Surrogate-model predictions

When C diffusing interstitially in zircon-type hafnium(IV) silicate (space group No. 141) (charge state +2) is calculated with surrogate r2SCAN meta-GGA, the migration barrier is 1.6 eV.

When Ti migration by the interstitial mechanism in ZnSe (space group F-43m) (zinc-blende, charge 0) is calculated with ML-HSE06 hybrid DFT, the migration barrier is 1.16 eV.

We ran ML-estimated r2SCAN meta-GGA on vacancy-mediated Si diffusion on the Cd sublattice in cadmium(II) telluride (CdTe) (charge state -2) and found that its migration barrier is 1.75 eV.

When Mg migration by the interstitial mechanism in SiC (space group P63mc) (4H, charge +2) is calculated with surrogate r2SCAN meta-GGA, the migration barrier is 2.39 eV.